Machine-learning estimates for known or invented materials (not first-principles results).

With an ML model of a dielectric-dependent hybrid + SOC, we obtain for β-(AlₓGa₁₋ₓ)₂O₃ (x = 0.25)/β-Al₁.₂₅In₀.₅Ga₀.₂₅O₃, pseudomorphic on β-Ga₂O₃(001) (remark: this method failed a lab check) a valence band offset ΔE_v (positive if lower in β-Al₁.₂₅In₀.₅Ga₀.₂₅O₃) of 0.12 eV.